crystal; space group; method; Δn
lithium orthogermanate (Li4GeO4); P-1; ML-r2SCAN; 0.021
CsSc3O5 (cesium scandium oxide); P-6m2; ML-r2SCAN; 0.066
BiMnAlO6; P-31c; ML-HSE06; 0.161
La2MnVO6 (lanthanum manganese vanadium oxide); P2_1/c; ML-HSE06, on the structure from r²SCAN+U, of the electrons alone, at long wavelengths; 0.085
Ga2Ho3InMn2NiO18; P-1; ML-HSE06; 0.363
H3Li3Ni4O20S3Sr4; R3; ML-r²SCAN+U and HSE06; 0.014
Y2HfO5 (yttrium hafnium oxide); Pnma; ML-r²SCAN and HSE06; 0.026
Au2O(SO3)2; Pba2; ML-HSE06; 0.448
InAl2P3 (indium aluminum phosphide); Cc; ML-r²SCAN and r²SCAN+rVV10; 0.021
calcium hexafluorozirconate (CaZrF6); Cmme; ML-HSE06; 0.021
BeZnS2; P-4m2; ML-r2SCAN; 0.020
Hf3NiS6O; P-3m1; ML-HSE06; 0.392
AgBr4Cl7K5TcTl; P-31c; ML-HSE06; 0.031
AsCo3O5; P2_1/c; ML-PBEsol+U; 0.063
Au2Hg3Sb2Se14Y6; C2; ML-r²SCAN and r²SCAN+rVV10; 0.335
Zr2N2O; P63/mmc; ML-HSE06; 0.179
Cs2Hg3Sn2Se8; P-1; ML-HSE06; 0.247
In2SeS5; P1; ML-HSE06; 0.306
LiRhF5 (lithium rhodium fluoride); R3; ML-r2SCAN; 0.053
BeO3Si; C2/m; ML-HSE06; 0.021
NaScS2 (sodium scandium sulfide); R-3m; ML-r2SCAN; 0.379
Ca2Gd2O5; C2/m; ML-r²SCANh, of the electrons alone, at long wavelengths; 0.049
UTiV2O10 (uranium titanium vanadium oxide); Fddd; ML-HSE06; 0.151
NaBiOSe; P4/nmm; ML-HSE06; 0.882